compound; method; remark; result
ZnxCd1−xSe (x = 0.8125)/GaP1−xSbx (x = 0.3125) interface, strained to Si0.75Ge0.25 (001); ML-HSE06 + SOC; this method failed a lab check; Ec(GaP0.6875Sb0.3125) - Ec(Zn0.8125Cd0.1875Se) 0.3 eV
In0.5625Al0.4375As0.875Sb0.125/GaSb interface, strained to GaSb (001); ML-HSE06 + SOC; this method failed a lab check; Ec(GaSb) - Ec(In0.5625Al0.4375As0.875Sb0.125) 0.4 eV
Si1−xGex (x = 0.125)/Zn0.5625Mg0.4375S0.0625Se0.6875Te0.25 interface, strained to Si0.75Ge0.25 (001); ML-HSE06 + SOC; this method failed a lab check; Ec(Zn0.5625Mg0.4375S0.0625Se0.6875Te0.25) - Ec(Si0.875Ge0.125) 0.4 eV
Al0.125Ga0.875As0.8125P0.1875/Al0.0625Ga0.9375As0.75Sb0.25 interface, strained to InAs0.3125P0.6875 (001); ML-HSE06 + SOC; this method failed a lab check; Ec(Al0.0625Ga0.9375As0.75Sb0.25) - Ec(Al0.125Ga0.875As0.8125P0.1875) -0.1 eV
HgxMg1−xS (x = 0.4375)/GaAs interface, strained to Hg0.4375Mg0.5625S (110); ML-HSE06 + SOC; this method failed a lab check; Ec(GaAs) - Ec(Hg0.4375Mg0.5625S) 0.3 eV
InxGa1−xAs (x = 0.5)/InxAl1−xSb (x = 0.0625) interface, strained to GaAs (001); ML-HSE06 + SOC; this method failed a lab check; Ec(In0.0625Al0.9375Sb) - Ec(In0.5Ga0.5As) 0.3 eV
InxGa1−xAs (x = 0.3125)/In0.25Al0.75As0.375P0.625 interface, strained to GaAs (001); ML-HSE06 + SOC; this method failed a lab check; Ec(In0.25Al0.75As0.375P0.625) - Ec(In0.3125Ga0.6875As) 0.4 eV
InxGa1−xSb (x = 0.3125)/MgS interface, strained to In0.3125Ga0.6875Sb (001); ML-HSE06 + SOC; this method failed a lab check; Ec(MgS) - Ec(In0.3125Ga0.6875Sb) 0.5 eV
In0.375Al0.1875Ga0.4375N/ZnO interface, strained to Al0.1875Ga0.8125N (10−10); ML-HSE06 + SOC; this method failed a lab check; Ec(ZnO) - Ec(In0.375Al0.1875Ga0.4375N) 0.3 eV
GaSb/In0.6875Ga0.3125As0.6875Sb0.3125 interface, strained to InP0.5Sb0.5 (110); ML-HSE06 + SOC; this method failed a lab check; Ec(In0.6875Ga0.3125As0.6875Sb0.3125) - Ec(GaSb) -0.8 eV
GaP/In0.0625Al0.4375Ga0.5As0.3125P0.6875 interface, strained to GaAs (001); ML-HSE06 + SOC; this method failed a lab check; Ec(In0.0625Al0.4375Ga0.5As0.3125P0.6875) - Ec(GaP) 0.1 eV
AlAs1−xSbx (x = 0.1875)/AlxGa1−xAs (x = 0.625) interface, strained to Al0.125Ga0.875P (001); ML-HSE06 + SOC; this method failed a lab check; Ec(Al0.625Ga0.375As) - Ec(AlAs0.8125Sb0.1875) 0.3 eV
InAs1−xSbx (x = 0.125)/Al0.0625Ga0.9375As0.4375Sb0.5625 interface, strained to InP (001); ML-HSE06 + SOC; this method failed a lab check; Ec(Al0.0625Ga0.9375As0.4375Sb0.5625) - Ec(InAs0.875Sb0.125) 0.7 eV
Si0.5Ge0.375Sn0.125/Si1−xGex (x = 0.0625) interface, strained to Si0.03Ge0.97 (001); ML-HSE06 + SOC; this method failed a lab check; Ec(Si0.9375Ge0.0625) - Ec(Si0.5Ge0.375Sn0.125) -0.6 eV
InxAl1−xSb (x = 0.9375)/ZnTe interface, strained to CdTe (001); ML-HSE06 + SOC; this method failed a lab check; Ec(ZnTe) - Ec(In0.9375Al0.0625Sb) 0.7 eV
AlAs1−xPx (x = 0.5625)/In0.0625Al0.625Ga0.3125As interface, strained to Ge (001); ML-HSE06 + SOC; this method failed a lab check; Ec(In0.0625Al0.625Ga0.3125As) - Ec(AlAs0.4375P0.5625) 0.5 eV
In0.625Al0.375P/MgS on GaAs(110); ML-HSE06 + SOC; this method failed a lab check; Ec(MgS) - Ec(In0.625Al0.375P) 0.3 eV
InxGa1−xAs (x = 0.5)/In0.4375Al0.1875Ga0.375As interface, strained to GaAs (001); ML-HSE06 + SOC; this method failed a lab check; Ec(In0.4375Al0.1875Ga0.375As) - Ec(In0.5Ga0.5As) 0.2 eV
In0.1875Al0.8125As/Si on Ge(110); ML-HSE06 + SOC; this method failed a lab check; Ec(Si) - Ec(In0.1875Al0.8125As) -0.4 eV
Si1−xGex (x = 0.125)/Si1−xGex (x = 0.40625) interface, strained to AlAs0.6875Sb0.3125 (110); ML-HSE06 + SOC; this method failed a lab check; Ec(Si0.59375Ge0.40625) - Ec(Si0.875Ge0.125) 0.2 eV
In0.9375Ga0.0625As0.75P0.25/In0.125Al0.8125Ga0.0625Sb interface, strained to GaSb (001); ML-HSE06 + SOC; this method failed a lab check; Ec(In0.125Al0.8125Ga0.0625Sb) - Ec(In0.9375Ga0.0625As0.75P0.25) 1.3 eV
In0.4375Ga0.5625As0.0625P0.9375/GaP1−xSbx (x = 0.1875) interface, strained to GaAs (001); ML-HSE06 + SOC; this method failed a lab check; Ec(GaP0.8125Sb0.1875) - Ec(In0.4375Ga0.5625As0.0625P0.9375) 0.0 eV
InxAl1−xSb (x = 0.1875)/InAs1−xPx (x = 0.5) interface, strained to GaSb (001); ML-HSE06 + SOC; this method failed a lab check; Ec(InAs0.5P0.5) - Ec(In0.1875Al0.8125Sb) -1.2 eV
In0.1875Ga0.8125As0.875P0.125/GaAs1−xPx (x = 0.1875) interface, strained to GaP (001); ML-HSE06 + SOC; this method failed a lab check; Ec(GaAs0.8125P0.1875) - Ec(In0.1875Ga0.8125As0.875P0.125) 0.2 eV
Ge/AlAs1−xPx (x = 0.125) interface, strained to Ge (001); ML-HSE06 + SOC; this method failed a lab check; Ec(AlAs0.875P0.125) - Ec(Ge) -0.1 eV
AlxGa1−xAs (x = 0.875)/GaAs1−xPx (x = 0.5) interface, strained to Si0.375Ge0.625 (110); ML-HSE06 + SOC; this method failed a lab check; Ec(GaAs0.5P0.5) - Ec(Al0.875Ga0.125As) 0.2 eV
Zn0.6875Mg0.3125S0.1875Se0.8125/Al0.0625Ga0.9375As on In0.125Ga0.875As(001); ML-HSE06 + SOC; this method failed a lab check; Ec(Al0.0625Ga0.9375As) - Ec(Zn0.6875Mg0.3125S0.1875Se0.8125) -0.2 eV
Si0.75Mg0.25/Si0.40625Ge0.59375 on Si0.93Ge0.07(110); ML-HSE06 + SOC; this method failed a lab check; Ec(Si0.40625Ge0.59375) - Ec(Si0.75Mg0.25) 0.2 eV
GaP/Si1−xGex (x = 0.71875) interface, strained to Si0.75Ge0.25 (001); ML-HSE06 + SOC; this method failed a lab check; Ec(Si0.28125Ge0.71875) - Ec(GaP) -0.1 eV
InAs/In0.625Ga0.375As0.8125Sb0.1875 interface, strained to In0.375Al0.625As (001); ML-HSE06 + SOC; this method failed a lab check; Ec(In0.625Ga0.375As0.8125Sb0.1875) - Ec(InAs) 0.2 eV
In0.4375Al0.0625Ga0.5As0.5P0.5/InAs1−xPx (x = 0.4375) interface, strained to GaAs (110); ML-HSE06 + SOC; this method failed a lab check; Ec(InAs0.5625P0.4375) - Ec(In0.4375Al0.0625Ga0.5As0.5P0.5) -0.4 eV
InxGa1−xAs (x = 0.5)/AlAs interface, strained to InAs (110); ML-HSE06 + SOC; this method failed a lab check; Ec(AlAs) - Ec(In0.5Ga0.5As) 0.9 eV